At the ML-r²SCAN+rVV10 level, Mo2N(101)/triclinic HfZrO4(001) [baddeleyite (001)] (remark: this method failed a lab check) shows a work of separation of 2.59 J/m².
According to ML-r²SCAN+rVV10, monoclinic Ba3Si4N6 (P21/m) has a hole mass of 0.95 m_e.
At the ML-r²SCAN+rVV10 level, the KCl(001)–Pt(111) interface (remark: this method failed a lab check) shows a work of separation of 0.50 J/m².
At the ML-r²SCAN+rVV10 level, triclinic C11H13OS4Cl (P1) shows a hole mass of 8.5 m_e.
At the ML-HSE06 hybrid DFT level, the (01-12) face of rhombohedral Ba3SrMg7Co18O33 (R3) (from the bulk band edges) shows an ionization potential of 5.15 eV.
At the ML-r²SCAN+rVV10 with HSE06 band edges level, TlCl(110) on MoO3(100) shows a valence offset (film less substrate) of 2.92 eV.
According to ML-r2SCAN meta-GGA, trigonal ZrCr5Si4 (P-3m1) has a predicted band gap of 0.00 eV.
According to ML-r2SCAN meta-GGA, Ba dissolved in Ag at 450 K has a free energy of segregation to grain boundaries of -1.43 eV.
According to ML-r2SCAN meta-GGA, monoclinic Cs3Nd2TlSO8 (C2/c) has an electronic permittivity of 3.56.
According to ML-r2SCAN meta-GGA, C28H22CuN4O6 (P-1) (remark: without LO-TO splitting) has a top optical phonon of 3399 cm⁻¹.
According to ML-r²SCAN with HSE06 band edges, molybdenum at the aluminum position (MoAl) in orthorhombic magnesium aluminate (Pnma) (under the most favorable growth conditions for the defect) (remark: further charges may be stable) has a formation energy with Fermi level in mid gap of 1.50 eV.
At the ML-r²SCAN+rVV10 with HSE06 band edges level, the NaTaO3(120)–Co(0001) interface shows an electron barrier of 0.29 eV.
At the ML-r²SCAN+rVV10 with HSE06 band edges level, the LaOCl(001)–Cu(001) interface shows an electron barrier of 1.57 eV.
According to ML-r2SCAN meta-GGA, amorphous iron-niobium-tantalum-silicon (58 at.% Fe, 17 at.% Nb, 12 at.% Ta and 13 at.% Si) (remark: a learned potential made the glass) has a formation energy of -0.01 eV/atom.
At the ML-r²SCAN+rVV10 level, amorphous germanium-selenium-sulfur (31 at.% Ge, 14 at.% Se and 55 at.% S) (remark: a learned potential made the glass) shows a Young's modulus of 14.0 GPa.
According to ML-r²SCAN+rVV10, amorphous Zr53Ba44Nb3 oxide (remark: a learned potential made the glass) has a formation energy of -3.47 eV/atom.
At the ML-r²SCAN+rVV10 level, monoclinic Y2Mg6Tl2Cd2Te10S (P21) shows a shear modulus of 13.6 GPa.
According to ML-r²SCAN+rVV10, amorphous germanium-silicon-selenium (15 at.% Ge, 26 at.% Si and 59 at.% Se) (remark: a learned potential made the glass) has a formation energy of -0.29 eV/atom.
According to ML-r2SCAN meta-GGA, the (100) face of tetragonal Mg2SiS4 (I-42m) has a surface energy of 0.48 J/m².
According to ML-HSE06 with spin–orbit coupling, a Ga0.125In0.875As/GaSb0.9375As0.0625 heterostructure, (110) orientation, at the in-plane lattice constant of InP (remark: this method failed a lab check) has an electron barrier from the first layer into the second of 0.79 eV.
According to ML-HSE06 hybrid DFT, antisite aluminum on the phosphorus sublattice (AlP) in monoclinic Li2Al2P3Se12N (C2) (remark: further charges may be stable) has a transition level above valence band (+1/0) of 0.43 eV.
According to ML-HSE06 hybrid DFT, the (001) surface of CeAl2O4Cl (P-1) (from the bulk band edges) has an ionization potential of 6.56 eV.
At the ML-r2SCAN meta-GGA level, rhombohedral BaLaON (R3m) shows a static permittivity of 64.0.
According to ML-r²SCAN+rVV10 with HSE06 band edges, Zn2V2O7(021) on RbN3(100) has a valence offset (film less substrate) of -1.39 eV.
At the ML-r2SCAN meta-GGA level, tetragonal Ni5GeS2 (I4/mmm) shows a shear modulus of 32.9 GPa.
At the ML-PBE0 level, triclinic rubidium dichromate (P-1) shows a predicted band gap of 5.30 eV.
According to ML-r²SCAN+rVV10, amorphous zirconium-arsenic-tellurium-selenium (6 at.% Zr, 15 at.% As, 39 at.% Te and 40 at.% Se) (remark: a learned potential made the glass) has a Young's modulus of 18.0 GPa.
At the ML-HSE06 hybrid DFT level, tetragonal Sr8AuGa5 (I-4) shows a predicted band gap of 0.00 eV.
According to ML-r2SCAN meta-GGA, Y4Ni3Au (Pmm2) has a plasma frequency of 3.83 eV.
At the ML-r2SCAN meta-GGA level, the (112) surface of Ba4InGa4Ag6Sn4I (P-4m2) shows a work function of 3.50 eV.
At the ML-r²SCAN+U level, InVO2 (C2/m) shows a shear modulus of 62 GPa.
According to ML-r2SCAN meta-GGA, orthorhombic Ti6Nb5Ir (Immm) has a plasma frequency of 4.34 eV.